ML-DFT (r2SCAN) gives Sr2Pt7AlP3 in I-4m2 an atomisation energy per atom of 5.36 eV per atom.
ML-DFT (r2SCAN) predicts that Ba3YN3 in Cmcm has an atomisation energy per atom of 4.43 eV per atom.
ML-DFT (r2SCAN) predicts that MgRhIrAs2 in P3221 has an atomisation energy per atom of 4.47 eV per atom.
ML-DFT (r2SCAN) gives NbAlO4 in No. 13 an atomisation energy per atom of 6.65 eV per atom.
ML-DFT (r2SCAN) predicts that Ni19Na2Si6O32 in No. 160 has an atomisation energy per atom of 5.34 eV per atom.
ML-DFT (r2SCAN) predicts that W9Os3Sn7Ca2 in No. 174 has an atomisation energy per atom of 5.93 eV per atom.
ML-DFT (r2SCAN) gives YNaCs2Br6 in No. 14 an atomisation energy per atom of 3.57 eV per atom.
ML-r2SCAN+rVV10 predicts that Sr2MnInSe5 in Cmc21 has an atomisation energy per atom of 4.02 eV per atom.
ML-DFT (r2SCAN) gives HfBaSe2 in No. 6 an atomisation energy per atom of 5.05 eV per atom.
ML-DFT (r2SCAN) predicts that RuLaF7 in No. 14 has an atomisation energy per atom of 4.90 eV per atom.
ML-DFT (r2SCAN) gives GeZr32Te31 in No. 8 an atomisation energy per atom of 5.00 eV per atom.
ML-r2SCAN+rVV10 gives Sr6N3Br2Cl in No. 164 an atomisation energy per atom of 4.15 eV per atom.
ML-DFT (r2SCAN) predicts that Ga2Zn4As3Br5 in No. 2 has an atomisation energy per atom of 2.59 eV per atom.
ML-DFT (r2SCAN) predicts that ordered Al0.5Ga0.5Zn6Te5 in No. 38 has an atomisation energy per atom of 2.38 eV per atom.
ML-DFT (r2SCAN) gives Ni2HfGe2 in No. 139 an atomisation energy per atom of 5.17 eV per atom.
ML-DFT (r2SCAN) gives Ga3In4Be5 in P4/mmm an atomisation energy per atom of 2.83 eV per atom.